Within ML-HSE06 + spin-orbit coupling, the interface of AlP with Al₀.₁₈₇₅Ga₀.₈₁₂₅Sb, (001) orientation, at the in-plane lattice constant of In₀.₁₂₅Al₀.₈₇₅As (remark: this method failed a lab check) is found to have a conduction-band offset (Al₀.₁₈₇₅Ga₀.₈₁₂₅Sb minus AlP) of 0.52 eV.
the interface of Al₀.₇₅Ga₀.₂₅N with In₀.₁₂₅Ga₀.₈₇₅N, (0001) orientation, at the in-plane lattice constant of In₀.₂₅Ga₀.₇₅N was studied in ML-HSE06 + spin-orbit coupling (remark: this method failed a lab check), where its conduction-band offset (In₀.₁₂₅Ga₀.₈₇₅N minus Al₀.₇₅Ga₀.₂₅N) equals -1.08 eV.
Within ML-HSE06 + spin-orbit coupling, the interface of Si₀.₃₁₂₅Ge₀.₆₈₇₅ with Si₀.₉₀₆₂₅Sn₀.₀₉₃₇₅, (001) orientation, at the in-plane lattice constant of Si₀.₅Ge₀.₅ (remark: this method failed a lab check) is found to have a conduction-band offset (Si₀.₉₀₆₂₅Sn₀.₀₉₃₇₅ minus Si₀.₃₁₂₅Ge₀.₆₈₇₅) of -0.35 eV.
the interface of In₀.₁₈₇₅Ga₀.₈₁₂₅As with Hg₀.₃₇₅Zn₀.₆₂₅S, (001) orientation, at the in-plane lattice constant of GaSb was studied in ML-HSE06 + spin-orbit coupling (remark: this method failed a lab check), where its conduction-band offset (Hg₀.₃₇₅Zn₀.₆₂₅S minus In₀.₁₈₇₅Ga₀.₈₁₂₅As) equals 0.04 eV.